# Machine-learning estimates for possibly hypothetical materials

ML-r2SCAN gives the FeNi12Al3(110) surface (#123) an OH adsorption energy (r2SCAN) of -0.96 eV. ML-r2SCAN gives amorphous HfO2–MgO–ZrO2 (39 mol% HfO2, 40 mol% MgO, 21 mol% ZrO2) (remark: a learned potential made the glass) a static relative permittivity εr of 17.6. ML-r2SCAN+rVV10 predicts that Ce8H8Br8Cl7F (#46) has a formation enthalpy of -2.03 eV/atom. ML-HSE06 predicts that the S_O defect in SnO2 (#136) (remark: further charges may be stable) has a trap level Et − Ev (+/0) of 0.99 eV. ML-HSE06 predicts that KNa2AcBi2Se6 (#12) has a predicted E_gap of 2.44 eV. ML-r2SCAN+U and HSE06 gives InCrSbO6 (#102) an electronic part of the relative permittivity (εel) of 5.18. ML-r2SCAN+rVV10 gives Fm-3m AcH2 (110)/I-42d AgGaS2 (101), fit 2 (remark: this method failed a lab check) a W_sep of 1.73 J/m². ML-r2SCAN predicts that NbSbS (#71) has a shear modulus G of 58 GPa.